Estimated by a model fitted to DFT

monoclinic ordered Hf₀.₅Zr₀.₅O₂ in Pc, Fe-on-Hf substitution next to a Si-on-Hf substitution (Fe_Hf–Si_Hf), compositionally ordered alloy | surrogate hybrid DFT (HSE06) (remark: shallow levels aren't counted) | (3-/2-) level relative to the valence band maximum 5.22 eV